Surrogate-model predictions

Fm-3m KCl(100) on Fm-3m CsH(100) | ML-estimated r2SCAN+rVV10 | work of separation: 0.3 J/m²
cubic ScNi2(110) on top of cubic strontium zirconate (100) | ML-estimated r2SCAN+rVV10 (remark: this method failed a lab check: work of separation) | work of separation: 2.5 J/m²
orthorhombic dysprosium chloride (001) on top of rhombohedral gallium germanium telluride (0001) | ML-estimated r2SCAN+rVV10 | work of separation: 0.1 J/m²
cubic TiRe(110) on top of tetragonal copper indium diselenide (101) | ML-estimated r2SCAN+rVV10 (remark: this method failed a lab check: work of separation) | work of separation: 2.8 J/m²
Cmce KO(111) on Fd-3m Ge(111) | ML-estimated r2SCAN+rVV10 | work of separation: 0.5 J/m²
tetragonal TaMoN(001) on top of monoclinic zinc metavanadate (201) | ML-estimated r2SCAN+rVV10 (remark: this method failed a lab check: work of separation) | work of separation: 1.9 J/m²
tetragonal TaRu(101) on top of monoclinic dicopper tin trisulfide (010) | ML-estimated r2SCAN+rVV10 (remark: this method failed a lab check: work of separation) | work of separation: 2.9 J/m²
cubic iridium(111) on top of cubic scandium trialuminide (111) | ML-estimated r2SCAN+rVV10 | work of separation: 5 J/m²